## crystalline Ni3Zr/a-HfO2 stack, interfacial oxygen 4.5 nm⁻²
ML-r²SCAN results
remark: a learned potential made the glass; this method failed a lab check
effective metal work function: 4.17 eV

## amorphous Zr0.7Mg0.3O1.7 on monolayer WS2
ML-r2SCAN with hybrid band edges results
remark: a learned potential made the glass; this method failed a lab check
electron tunneling barrier: 2.06 eV

## melt-quenched amorphous As0.15Se0.85
ML-r2SCAN+D3 results
remark: a learned potential made the glass
energy of formation: 0.06 eV/atom

## orthorhombic BaPd(111)/orthorhombic YF3(010) interface
ML-r2SCAN+rVV10 with HSE06 band edges results
remark: this method failed a lab check
electron Schottky barrier: 2.42 eV

## ScRh4ZnGa2 (P4/mmm, no. 123)
ML-r²SCAN results
plasma frequency: 3.93 eV

## SiC3S3N2 (Pca2_1, no. 29)
ML-HSE results
estimated VBM–CBM gap: 3.79 eV

## β-PbF2(111)/cubic Y3Al5O12(110)
ML-r2SCAN+rVV10 results
remark: this method failed a lab check
work of separation: 1.81 J/m2

## YAg2Sn (Fm-3m, no. 225), (1 1 1) surface
ML-RPBE results
nitrogen adsorption energy calculated with the RPBE functional: -0.16 eV

## LuSe (Fm-3m)
ML-r²SCAN results
modulus of elasticity in shear: 34.1 GPa

## NiCu4Ga (Cmmm, no. 65)
ML-r²SCAN results
E_f: -0.09 eV/atom

## Y2CoIn6 (Cmmm), (130) surface
ML-r²SCAN results
E_vac − E_F: 3.97 eV

## Pd2AuAl (P4/nmm, no. 129), (0 0 1) surface
ML-r²SCAN results
E_vac − E_F: 4.99 eV

## DyAl4Ge5Ru2 (C2/m, no. 12), (0 0 1) surface
ML-r²SCAN results
E_vac − E_F: 4.45 eV

## interface of In0.6875Al0.3125As with GaAs0.4375Sb0.5625, coherently strained to (001)-oriented In0.75Al0.25As0.1875P0.8125
ML-HSE06+SOC results
remark: this method failed a lab check
hole barrier from In0.6875Al0.3125As into GaAs0.4375Sb0.5625: -0.58 eV

## La3CuZn2Si3 (Cmcm, no. 63)
ML-r²SCAN results
estimated VBM–CBM gap: 0.00 eV

## melt-quenched amorphous aluminum tin oxynitride (Sn/(Al+Sn) = 0.16, N/(N+O) = 0.29)
ML-r2SCAN+rVV10 results
remark: a learned potential made the glass
density ρ: 3.91 g/cm³

## YFeRhPd2 (P4/nmm)
ML-r²SCAN results
modulus of elasticity in shear: 44.3 GPa

## ordered Cs0.5K0.5H2 (P1, no. 1)
ML-r²SCAN results
m_h*: 1.91 m0

## a-Al0.5Y0.5O1.09N0.27/GaN interface
ML-r2SCAN with hybrid band edges results
remark: a learned potential made the glass; this method failed a lab check
electron tunneling barrier: 1.56 eV

## Hf4V4GePdC4 (Fm-3m, no. 225)
ML-r²SCAN results
estimated VBM–CBM gap: 0.00 eV

## melt-quenched amorphous In0.24Si0.28As0.36Te0.12
ML-r²SCAN results
remark: a learned potential made the glass
static relative permittivity ε_r: 20.7

## Fe14Cu3Ni22 (Pmmm), (110) surface
ML-RPBE results
RPBE-calculated adsorption energy E_ads for OH: -0.38 eV

## Ti3Pb7O20 (Cmmm, no. 65)
ML-r2SCAN+rVV10 results
compression modulus: 170 GPa

## hexagonal Na3Sb(0001)/cubic ScAl3(111)
ML-r2SCAN+rVV10 results
remark: this method failed a lab check
work of separation: 0.73 J/m2